Surrogate-model predictions

cubic ErAuSn(110)/NaCl-type NaI(100); ML-r2SCAN+rVV10; interface separation energy 0.6 J m-2
tetragonal BaS3(001)/β-CdUO4(010); ML-r2SCAN+rVV10; interface separation energy 0.59 J m-2
R-3c IrF3(10-14) on P-31m CdAs2O6(10-10); ML-r2SCAN+rVV10; interface separation energy 2.07 J m-2
hexagonal Ru(10-10)/tetragonal TaAs(101); ML-r2SCAN+rVV10; interface separation energy 4.31 J m-2